| Compound | Symmetry | Functional | Remark | Result |
|---|---|---|---|---|
| Cr3MgTe6 | P-31m | ML-r²SCAN | - | shear modulus of elasticity 21.9 GPa |
| GaN/a-Si0.6Al0.4O1.1N0.47 interface | - | ML-r²SCAN with hybrid band edges | a learned potential made the glass; this method failed a lab check | conduction band discontinuity (Si0.6Al0.4O1.1N0.47 relative to GaN) 3.10 eV |
| Cu (110) (Fm-3m) on top of Ga2Se3 (010) (Cc) | - | ML-r²SCAN+rVV10 | this method failed a lab check | separation work 1.41 J m⁻² |
| R-3c Cr2O3(01-12) on P-3m1 Ba3MgNb2O9(11-20) | - | ML-r²SCAN+rVV10 with HSE06 band edges | - | VBO (Cr2O3 relative to Ba3MgNb2O9) 1.02 eV |